Output of a DFT surrogate for possibly hypothetical materials:

According to ML-r2SCAN+rVV10, amorphous zirconium hafnium yttrium oxynitride (Hf/(Zr+Hf+Y) = 0.34, Y/(Zr+Hf+Y) = 0.18, N/(N+O) = 0.5) (remark: a learned potential made the glass) has a formation energy of -2.68 eV atom⁻¹. At the ML-r2SCAN+rVV10 level, amorphous La54Al41Zr5 oxide (remark: a learned potential made the glass) shows a formation energy of -3.55 eV atom⁻¹. At the ML-r2SCAN+rVV10 level, amorphous silicon boron oxynitride (B/(Si+B) = 0.35, N/(N+O) = 0.34) (remark: a learned potential made the glass) shows a formation energy of -2.11 eV atom⁻¹. At the ML-r2SCAN+rVV10 level, amorphous Sb₀.₃₈Se₀.₃₂Te₀.₃ (remark: a learned potential made the glass) shows a formation energy of -0.10 eV atom⁻¹. According to ML-r2SCAN, amorphous Ti78C22 (remark: a learned potential made the glass) has a formation energy of -0.28 eV atom⁻¹. According to ML-r2SCAN+rVV10, amorphous B61H33Si6 at 1.976 g/cm³ (remark: a learned potential made the glass) has a formation energy of 0.13 eV atom⁻¹. At the ML-r2SCAN+rVV10 level, amorphous Hf56Ta28Si16 oxide (remark: a learned potential made the glass) shows a formation energy of -3.37 eV atom⁻¹. According to ML-r2SCAN+rVV10, amorphous Si₀.₇₄B₀.₂₃Li₀.₀₃O₁.₈₄ (remark: a learned potential made the glass) has a formation energy of -2.88 eV atom⁻¹.